# Neural-network predictions (not first-principles results)

* CuZn(110)/β-NaFeO2-type MgSiN2(100): ML-r²SCAN+rVV10 (remark: this method failed a lab check) W_sep 1.77 J/m²
* Al(001)/CrB-type NbB(010): ML-r²SCAN+rVV10 (remark: this method failed a lab check) W_sep 3.94 J/m²
* RuAl(110)/MnP-type IrSi(010): ML-r²SCAN+rVV10 (remark: this method failed a lab check) W_sep 4.19 J/m²
* Al3Sc(111)/fluorite-type NiSi2(110): ML-r²SCAN+rVV10 (remark: this method failed a lab check) W_sep 2.37 J/m²
* La(001)/rock salt-type LiF(110): ML-r²SCAN+rVV10 (remark: this method failed a lab check) W_sep 0.61 J/m²
* In(101)/fluorite-type CoSi2(111): ML-r²SCAN+rVV10 (remark: this method failed a lab check) W_sep 1.81 J/m²
* Na(110) on Na2O(110) (antifluorite structure): ML-r²SCAN+rVV10 (remark: this method failed a lab check) W_sep 0.61 J/m²
* Cu3Au(111)/K2NiF4-type Sr2TiO4(001): ML-r²SCAN+rVV10 (remark: this method failed a lab check) W_sep 0.93 J/m²
* Re(0001)/delafossite-type PdCoO2(01−12): ML-r²SCAN+rVV10 (remark: this method failed a lab check) W_sep 2.86 J/m²
* Rh(111)/orthorhombic perovskite-type YAlO3(010): ML-r²SCAN+rVV10 (remark: this method failed a lab check) W_sep 2.09 J/m²
* In(101) on NiSi(210) (MnP structure): ML-r²SCAN+rVV10 (remark: this method failed a lab check) W_sep 1.82 J/m²
* Pd(111)/B-ended aluminium diboride-type TaB2(0001): ML-r²SCAN+rVV10 (remark: this method failed a lab check) W_sep 3.89 J/m²
* Rh(111)/Ti-ended 211 MAX-type Ti2AlN(0001): ML-r²SCAN+rVV10 (remark: this method failed a lab check) W_sep 6.41 J/m²
* Cu(001)/CuAl2-type Mo2B(101): ML-r²SCAN+rVV10 (remark: this method failed a lab check) W_sep 3.85 J/m²
* Al3Sc(111) on Ni2B(101) (CuAl2 structure): ML-r²SCAN+rVV10 (remark: this method failed a lab check) W_sep 3.89 J/m²
* Ru(0001)/fluorite-type CoSi2(111): ML-r²SCAN+rVV10 (remark: this method failed a lab check) W_sep 4.46 J/m²
* Ir(111) on Si-ended CoSi(111) (FeSi structure): ML-r²SCAN+rVV10 (remark: this method failed a lab check) W_sep 4.12 J/m²
* TiN(001)/rutile-type RuO2(110): ML-r²SCAN+rVV10 (remark: this method failed a lab check) W_sep 2.57 J/m²
* Pt(001) on Ti-ended Ti5Si3(0001) (Mn5Si3 structure): ML-r²SCAN+rVV10 (remark: this method failed a lab check) W_sep 5.41 J/m²
* Sb(0001)/BN(110) (zinc blende type): ML-r²SCAN+rVV10 (remark: this method failed a lab check) W_sep 0.28 J/m²
* CoAl(110)/fluorite-type NiSi2(111): ML-r²SCAN+rVV10 (remark: this method failed a lab check) W_sep 3.00 J/m²
* Al3Sc(111)/rock salt-type VN(001): ML-r²SCAN+rVV10 (remark: this method failed a lab check) W_sep 1.66 J/m²
* In(101)/Ca-ended orthorhombic perovskite-type CaSnO3(010): ML-r²SCAN+rVV10 (remark: this method failed a lab check) W_sep 0.71 J/m²
* Sr(111) on CaZrO3(001) (orthorhombic perovskite structure): ML-r²SCAN+rVV10 (remark: this method failed a lab check) W_sep 0.93 J/m²